Learned estimates of DFT results for known or invented materials:

ML-r2SCAN with HSE06's shift run on Al0.54Si0.46O0.627N0.736 glass (remark: a learned potential made the glass; this method failed a lab check) finished: predicted optical band gap (Tauc) = 4.85 eV
ML-r2SCAN+rVV10 run on TaTe2 (C2/m), (110) slab finished: workfunction = 4.96 eV
ML-r2SCAN with HSE06 band edges run on C26H24N2O4 (P-1), samarium at the hydrogen position (Sm_H), at the chemical potential limit most favorable to the defect (remark: further charges may be stable) finished: E_form (EF at midgap) = 4.18 eV
ML-r2SCAN with HSE06's shift run on Al0.58Si0.23Bi0.19O0.555N0.707 glass (remark: a learned potential made the glass; this method failed a lab check) finished: predicted optical band gap (Tauc) = 3.46 eV
ML-r2SCAN+rVV10 run on AlGeTe2 (P-3m1), (0001) slab finished: ionisation energy = 4.61 eV
ML-r2SCAN and r2SCAN+rVV10 run on Li2InAlTe4 (I-4) finished: static dielectric constant κ = 8.4
ML-r2SCAN+rVV10 run on monolayer WSi2N4 on TiSe2 finished: rigid work of separation = 0.29 J/m²
ML-r²SCAN run on CeRhPd (P-62m) finished: K0 = 126 GPa
ML-r²SCAN run on SrPdSi (P213), neutral palladium monovacancy (V_Pd), Pd-rich finished: E_f = 2.65 eV
ML-r2SCAN with HSE06's shift run on 96.4HfO2·2.1La2O3·1.6Al2O3 glass (remark: a learned potential made the glass; this method failed a lab check) finished: predicted optical band gap (Tauc) = 5.50 eV
ML-r2SCAN+rVV10 run on PtP2 (100) [Pa-3] on a ZrO2 (110) [Fm-3m] substrate (remark: this method failed a lab check) finished: interfacial work of separation = 1.40 J/m²
ML-r2SCAN with HSE06 band edges run on BaSi contact to diamond (110) (remark: this method failed a lab check) finished: Schottky barrier to the conduction band = 3.88 eV
ML-r²SCAN run on YPO3 (R-3) finished: electronic contribution to the dielectric constant = 3.27
ML-HSE run on In3GaAs4 (P-43m), tin at the indium position (Sn_In) (remark: further charges may be stable) finished: (1+/0) CTL above the VBM = 0.57 eV
ML-r2SCAN and r2SCAN+rVV10 run on Sn32Te7Se24O (P-1) finished: electronic contribution to the dielectric constant = 18.9
ML-HSE run on ThOS (P213) finished: predicted bandgap = 3.97 eV